{"compound": "orthorhombic VRhPt(0 0 1)", "space_group": "#38", "method": "ML-r2SCAN", "WF [eV]": 4.96}
{"compound": "non-crystalline SiGeAlOx (Si:Ge:Al = 55:33:12)", "method": "ML-r2SCAN", "remark": "a learned potential made the glass", "εs": 4.63}
{"compound": "HgH2", "space_group": "Fm-3m", "method": "ML-HSE06", "predicted band gap [eV]": 0.35}
{"compound": "F-43m BN(111)B on P4/nmm PrOI(001)", "method": "ML-r2SCAN+rVV10 with HSE06 band edges", "remark": "4f levels left out", "valence-band offset (BN minus PrOI) [eV]": 0.37}
{"compound": "TcZr/a-Al2O3 stack", "method": "ML-r2SCAN", "remark": "a learned potential made the glass; this method failed a lab check", "EWF [eV]": 3.74}
{"compound": "tetragonal CsRb3B4O8(1 1 2)", "space_group": "#139", "method": "ML-r2SCAN+rVV10", "ionization potential [eV]": 3.78}
{"compound": "tetragonal Hg4Al6CrO16", "space_group": "#82", "method": "ML-r2SCAN", "ε_inf": 3.61}
{"compound": "triclinic Li4Th4Ag4Te3Se9", "space_group": "#2", "method": "ML-r2SCAN", "ε_elec from r2SCAN": 7.32}
{"compound": "monoclinic V3Te26(0 0 1)", "space_group": "#12", "method": "ML-r2SCAN+rVV10", "surface energy [J m-2]": 0.18}
{"compound": "rhombohedral Mg4CdS5", "space_group": "#160", "system": "V_S⁰ defect, S-rich regime", "method": "ML-r2SCAN", "E_form [eV]": 3.06}
{"compound": "ScCo/Si(001) Schottky junction, with La segregation", "method": "ML-r2SCAN with HSE06 band edges", "remark": "this method failed a lab check", "φBn [eV]": 0.15}
{"compound": "monoclinic Sr2CaPuO6", "space_group": "#14", "system": "Gd_Sr defect", "method": "ML-DD-RSH-CAM", "remark": "further charges may be stable; 4f levels left out", "(+1/0) level relative to the valence band maximum [eV]": 3.04}